According to ML-r²SCAN with hybrid band edges, SiGe covered by a-Nb2Si2O9 (remark: a learned potential made the glass; this method failed a lab check) has a conduction band offset (CBO, barrier for electrons) of 0.97 eV.

According to ML-r²SCAN with hybrid band edges, 4H-SiC covered by a-AlLuO3 (remark: a learned potential made the glass; this method failed a lab check) has a conduction band offset (CBO, barrier for electrons) of 0.67 eV.

At the ML-r²SCAN with hybrid band edges level, GaN covered by a-B0.6Ti0.4O1.7 (remark: a learned potential made the glass; this method failed a lab check) shows a conduction band offset (CBO, barrier for electrons) of 1.57 eV.

At the ML-r²SCAN with hybrid band edges level, 4H-SiC covered by a-Sc0.7In0.3O1.5 (remark: a learned potential made the glass; this method failed a lab check) shows a conduction band offset (CBO, barrier for electrons) of -0.57 eV.

According to ML-r²SCAN with hybrid band edges, MoS2 monolayer covered by a-Zr0.9P0.1O2.05 (remark: a learned potential made the glass; this method failed a lab check) has a conduction band offset (CBO, barrier for electrons) of 1.89 eV.

According to ML-r²SCAN with hybrid band edges, SiGe covered by a-La0.6Si0.4O1.24P0.31 (remark: a learned potential made the glass; this method failed a lab check) has a conduction band offset (CBO, barrier for electrons) of 2.23 eV.

According to ML-r²SCAN with hybrid band edges, GaN covered by a-Zr0.6Al0.4O1.8 (remark: a learned potential made the glass; this method failed a lab check) has a conduction band offset (CBO, barrier for electrons) of 1.79 eV.

According to ML-r²SCAN with hybrid band edges, WSe2 monolayer covered by a-LaTaO4 (remark: a learned potential made the glass; this method failed a lab check) has a conduction band offset (CBO, barrier for electrons) of 1.92 eV.

At the ML-r²SCAN with hybrid band edges level, InGaP2 covered by a-Sc0.8In0.2O1.5 (remark: a learned potential made the glass; this method failed a lab check) shows a conduction band offset (CBO, barrier for electrons) of 1.14 eV.

At the ML-r²SCAN with hybrid band edges level, amorphous Hf2P2O9 on monolayer MoS2 (remark: a learned potential made the glass; this method failed a lab check) shows a conduction band offset (CBO, barrier for electrons) of 2.63 eV.

According to ML-r²SCAN with hybrid band edges, MoTe2 monolayer covered by a-B0.9Nb0.1O1.6 (remark: a learned potential made the glass; this method failed a lab check) has a conduction band offset (CBO, barrier for electrons) of 1.42 eV.

According to ML-r²SCAN with hybrid band edges, 4H-SiC covered by a-Y0.7Ge0.3O1.65 (remark: a learned potential made the glass; this method failed a lab check) has a conduction band offset (CBO, barrier for electrons) of 0.24 eV.